Machine-learning estimates, not calculations

According to surrogate HSE06 hybrid DFT, the v_{Hf}–Co_{i} pair in baddeleyite-type HfO2 has a complex binding energy for (v_{Hf}–Co_{i})⁻⁴ formed from v_{Hf}⁻⁴ + Co_{i}⁰ (positive = bound) of 1.8 eV.
According to estimated HSE06 hybrid DFT, the Au_{Si}–Sn_{Si} pair in c-Si has a complex binding energy for EF at midgap (positive = bound) of 0.22 eV.
According to ML-estimated HSE06 hybrid DFT, the Cl_{Si}–Re_{C} pair in 4H-SiC has a complex binding energy for (Cl_{Si}–Re_{C})⁺¹ formed from Cl_{Si}⁰ + Re_{C}⁺¹ (positive = bound) of 2.7 eV.
At the ML-predicted HSE06 hybrid DFT level, Ge on Al's site next to interstitial C in wurtzite AlN in P63mc shows a complex binding energy for (Ge_{Al}–C_{i})⁺³ formed from Ge_{Al}⁺¹ + C_{i}⁺² (positive = bound) of -1.11 eV.
At the ML-estimated HSE06 hybrid DFT level, the Si_{C}–Fe_{i} pair in C in Fd-3m shows a complex binding energy for (Si_{C}–Fe_{i})⁺¹ formed from Si_{C}⁰ + Fe_{i}⁺¹ (positive = bound) of 0.13 eV.
According to surrogate HSE06 hybrid DFT, Y on In's site next to interstitial K in bixbyite In2O3 in Ia-3 has a complex binding energy for EF at midgap (positive = bound) of 0.06 eV.
At the ML-predicted HSE06 hybrid DFT level, the Sr_{Si}–Na_{i} pair in α-quartz SiO2 shows a complex binding energy for neutral pair from neutral constituents (positive = bound) of 6.94 eV.
At the surrogate HSE06 hybrid DFT level, the v_{Ga}–Cu_{i} pair in wurtzite GaN shows a complex binding energy for EF at the VBM (positive = bound) of 1.38 eV.